Machine-learning estimates, not calculations

| Formula | Method | Remark | Work of separation [J/m²] |
|---|---|---|---|
| Cmcm AgCuS(100) on Fmmm Rb2P3(111) | ML-r2SCAN+rVV10 | - | 0.6 |
| CaMg$_2$N$_2$(0001)/KI(100) junction | ML-r2SCAN+rVV10 | - | 0.3 |
| WC(10$\bar{1}$1)/WP$_2$(010) junction | ML-r2SCAN+rVV10 | - | 2.8 |
| Ta$_2$C(0001)/CoSn$_2$(110) junction | ML-r2SCAN+rVV10 | - | 3.6 |
| KBr(100)/GaF$_3$(10$\bar{1}$4) junction | ML-r2SCAN+rVV10 | - | 0.4 |
| Pbcm TlF(100) on Pnma GdScO3(100) | ML-r2SCAN+rVV10 | - | 0.6 |
| TiAl(101)/CaPtF$_6$(01$\bar{1}$2) junction | ML-r2SCAN+rVV10 | this method failed a lab check: work of separation | 3.9 |
| MoP(10$\bar{1}$1)/SrAg$_5$(11$\bar{2}$1) junction | ML-r2SCAN+rVV10 | - | 2.2 |
| Ti(0001)/Ru$_4$Si$_3$(001) junction | ML-r2SCAN+rVV10 | - | 5.2 |
| NaHF$_2$(01$\bar{1}$2)/SnO$_2$(110) junction | ML-r2SCAN+rVV10 | - | 1 |
| tetragonal YSi$_2$(001)/Zr$_5$Al$_3$C(10$\bar{1}$0) junction | ML-r2SCAN+rVV10 | - | 3 |
| P63/mmc InGaO3(0001) on P63/mmc InSe(0001) | ML-r2SCAN+rVV10 | - | 0.3 |
| TiSe$_2$(0001)/Li(110) junction | ML-r2SCAN+rVV10 | - | 1.9 |
| Im-3m K(110) on P4/mmm TaRu(101) | ML-r2SCAN+rVV10 | - | 1.1 |
| Sb(0001)–NiSi$_2$(111) interface | ML-r2SCAN+rVV10 | this method has passed no lab check, and failed one on pairs that react | 0.7 |
| Cr(100)/K$_2$HgO$_2$(001) junction | ML-r2SCAN+rVV10 | this method failed a lab check: work of separation | 0.3 |
| SrPd$_5$(0001)/Ir(100) junction | ML-r2SCAN+rVV10 | - | 4.7 |
| Si$_2$N$_2$O(110)/BeSiN$_2$(010) junction | ML-r2SCAN+rVV10 | - | 4.4 |
| LiZn(100)/Pt(111) junction | ML-r2SCAN+rVV10 | - | 3.5 |
| TiSi(001)/KCl(100) junction | ML-r2SCAN+rVV10 | this method failed a lab check: work of separation | 0.5 |
| Rh(111)/V$_5$Si$_3$(101) junction | ML-r2SCAN+rVV10 | - | 5.5 |
| Nb(100)/LaRh(010) junction | ML-r2SCAN+rVV10 | - | 2.4 |
| RbLaO$_2$(0001)/tetragonal HfO$_2$(101) junction | ML-r2SCAN+rVV10 | - | 0.4 |
| P4/nmm AgLaOS(102) on Fm-3m GeTe(100) | ML-r2SCAN+rVV10 | - | 1 |